crystal  symmetry  case  theory  remark  result
interface of InAs with Al0.125Ga0.875As0.375Sb0.625, (001) orientation, at the in-plane lattice constant of InP  -  -  ML-HSE06 + SOC  this method failed a lab check  electron barrier from the first layer into the second layer 0.82 eV
interface of In0.3125Ga0.6875As0.8125Sb0.1875 with Al0.8125Ga0.1875As0.625Sb0.375, (001) orientation, at the in-plane lattice constant of InP  -  -  ML-HSE06 + SOC  this method failed a lab check  electron barrier from the first layer into the second layer 0.79 eV
interface of InP with Cd0.4375Mg0.5625S0.5Se0.5, (110) orientation, at the in-plane lattice constant of InP  -  -  ML-HSE06 + SOC  this method failed a lab check  hole barrier from the first layer into the second layer 1.12 eV
La4C2N5  C2/m  -  ML-r2SCAN  -  estimated VBM–CBM gap 0.00 eV
Ce2Rh3Bi5  Cmc2_1  -  ML-r2SCAN  -  unscreened plasma frequency 1.70 eV
In0.125Ga0.875As0.6875P0.3125/In0.5Al0.5As0.75P0.25 on GaAs(001)  -  -  ML-HSE06 + SOC  this method failed a lab check  hole barrier from the first layer into the second layer 0.13 eV
C6H6BrN5  P2_1  -  ML-r2SCAN+rVV10  -  modulus of rigidity 5.7 GPa
TiN(001)/NbC(001) interface  -  -  ML-r2SCAN+rVV10  this method failed a lab check  ideal work of separation 1.32 J/m^2
Fm-3m PaAs(100) on P63/mmc SrCuAs(11-20)  -  -  ML-r2SCAN+rVV10 with HSE06 band edges  this method failed a lab check  φBn 0.37 eV
Sr2Cu3O5  Pmm2  -  ML-r2SCANh  -  static dielectric constant κ 11.6
GdMo2O4  Ima2  (110) surface  ML-BEEF-vdW, on RPBE's structures  -  ΔE_ads of N* (DFT, BEEF-vdW) -0.57 eV
CuAu(101)/Na2O(111) interface  -  -  ML-r2SCAN+rVV10  this method failed a lab check  ideal work of separation 0.58 J/m^2
film of MnIr(110) on Ca2PI(0001)  -  -  ML-r2SCAN+rVV10 with HSE06 band edges  this method failed a lab check  φBn 1.16 eV
Zn3HgGe3P8  Pmma  (011) surface  ML-r2SCAN  -  IP 5.02 eV
C4H8GeO8  P2_1/c  -  ML-r2SCAN and r2SCAN+rVV10  -  electronic contribution to the dielectric constant 2.44
Pd4Zn3  P2_1/c  -  ML-r2SCAN  -  modulus of rigidity 50 GPa
Cs6CdPb8  Pa-3  -  ML-r2SCAN and r2SCAN+rVV10  -  static dielectric constant κ 12.5
amorphous Hf34Y34Al32 oxide  -  -  ML-r2SCAN  a learned potential made the glass  static relative permittivity εr 16.0
InAs(110) covered by RuP2(010)  -  -  ML-r2SCAN+rVV10  this method failed a lab check  ideal work of separation 1.20 J/m^2
SbS glass (atomic ratio Sb:S = 11:89)  -  -  ML-r2SCAN+rVV10  a learned potential made the glass  tensile modulus 11.6 GPa
Bi2TeSe2  R3m  Te-on-Bi antisite (Te(Bi))  ML-DD-RSH-CAM  further charges may be stable  ε(+1/0) − Ev 0.83 eV
Ba2H3I  P-3m1  (10-11) surface  ML-r2SCAN  -  IP 4.41 eV
YP (yttrium phosphide)  Fm-3m  (100) surface  ML-RPBE  -  energy of nitrogen adsorption with the revised Perdew–Burke–Ernzerhof (RPBE) functional 0.97 eV
Rb3NaOs2O8  P-3m1  -  ML-B3LYP  -  ΔEf -1.45 eV/atom
Si3HgCd2Se9  P-3m1  -  ML-HSE06  -  estimated VBM–CBM gap 1.66 eV
Hf2Si(211) covered by BaMoO3(110)  -  -  ML-r2SCAN+rVV10  this method failed a lab check  ideal work of separation 2.63 J/m^2
Ru/diamond(001) Schottky contact  -  -  ML-r2SCAN with HSE06 band edges  this method failed a lab check  φBn 4.39 eV
Li3C2I  Cm  (132) surface  ML-r2SCAN  -  IP 5.70 eV
Na2Co(SO4)2  P2_1/c  -  ML-r2SCAN+U  -  hole mass 11.0 mₑ
CaCu2SiS4  R32  -  ML-r2SCAN  -  hole mass 1.18 mₑ
GeMoO5  Ima2  (101) surface  ML-r2SCAN  -  IP 8.02 eV
Ti3Au/Si(110) Schottky contact, with Mg segregation  -  -  ML-r2SCAN  -  energy per unit interface area 0.12 J/m^2